Estimates, from a fitted model

For each compound: ML-estimated second-order elastic constant C33 [GPa]; ML-estimated heat of formation [eV/at.]; ML-estimated highest phonon frequency [cm⁻¹]; ML-estimated room-temperature thermal conductivity [W/(m K)]
Al0.81Y0.19N, 284 -1.64 830 5.0
Sr2HgC4Cl2F8, 39.3 -2.09 1270 0.84
Zr2P, 235 -1.22 355 12.9
Y0.6Al0.4N, 270 -1.71 743 4.19
AgTaCl4.2F1.8, 28.9 -1.73 559 0.52
B2CeFe2, 205 -0.43 666 19.2
CoAsO4, 141 -1.34 928 7.2
NdCO3, 152 -2.75 1483 1.86
As2Ca3CuF24In2, 58 -2.87 747 1.51
Na2FeI2O7, 82 -1.12 767 1.52
CeMn6MgGe5 [P6/mmm], 206 -0.34 342 2.54
FeH2 (iron dihydride), 177 0.00 1640 21.1
Zn0.93Mn0.07O2H2, 61 -1.35 3265 4.92
H4O7PbSr3, 100 -1.95 2276 1.78
Mo3S5Se, 55 -0.96 460 41.5
MgP2, 86 -0.53 480 7.2
V2SiMo5 [I4/mcm], 414 -0.28 386 27.1